Estimates, from a fitted model

Columns: ML-estimated phonon thermal conductivity [W m⁻¹ K⁻¹]; ML-estimated Knoop hardness [HV]
Ta0.8NiBi0.95Rh0.05: 2.48, 430
Eu2CdSb2: 0.55, 230
EuTaSb3: 1.75, 310
SrBe2Sb2 [Pnma]: 6.2, 410
SrLiBi: 2.12, 190
Al2TeOs: 4.60, 480
Mn0.9Li0.1Te: 1.28, 130
BaTe2Ag2 [Pnma]: 0.425, 90
TiSeO: 3.83, 340
Ag3P: 0.88, 190
Ag0.64SiZn0.36Se2: 0.98, 250
chalcopyrite BeSiP2: 81, 1300
TlIn0.45Al0.55Te2: 0.377, 100
Sm2Y3S7: 2.65, 350
Sm3HfRh4Pb: 2.69, 500
HgBaTe2: 0.430, 100
KB1.4Sc0.6SbO6: 2.41, 604
Ca5Ga2Sb6: 1.20, 280
V9S11: 6.3, 535
LuVPt: 11.4, 544
Ba6Ga2PbSe11: 0.430, 220
GeP7Au3 [No. 11]: 4.62, 611
CuIn0.2Al0.8Te2: 4.17, 240
RuGe0.06Sb2Te0.94: 1.51, 330